Q: What does ML-r2SCAN+rVV10 with HSE06 band edges give for α-In2Se3 monolayer (octahedral In down) supported on Ti2CCl2 (remark: this method failed a lab check)?
A: The electron barrier is -0.15 eV.

Q: What does ML-r2SCAN+rVV10 with HSE06 band edges give for MoTe2 monolayer supported on In (101) (remark: this method failed a lab check)?
A: The electron barrier is 0.36 eV.

Q: What does ML-r2SCAN+rVV10 with HSE06 band edges give for monolayer Bi2Te3 on Mo(111) (remark: this method failed a lab check)?
A: The electron barrier is -0.73 eV.

Q: What does ML-r2SCAN+rVV10 with HSE06 band edges give for ZrSe2 monolayer supported on IrO2 (110) (remark: this method failed a lab check)?
A: The electron barrier is 0.71 eV.

Task: estimate the ML-r2SCAN+rVV10 with HSE06 band edges result for GeSe monolayer supported on NiSi2 (111) (remark: this method failed a lab check).
Answer: electron barrier 1.02 eV

Task: estimate the ML-r2SCAN+rVV10 with HSE06 band edges result for monolayer α-In2Se3 (tetrahedral In down) on Ir(111) (remark: this method failed a lab check).
Answer: electron barrier 0.58 eV

Task: estimate the ML-r2SCAN+rVV10 with HSE06 band edges result for PbI2 monolayer supported on ZrSiS (remark: this method failed a lab check).
Answer: electron barrier 0.59 eV

Task: estimate the ML-r2SCAN+rVV10 with HSE06 band edges result for ZrNCl monolayer supported on HfTe2 (remark: this method failed a lab check).
Answer: electron barrier 0.32 eV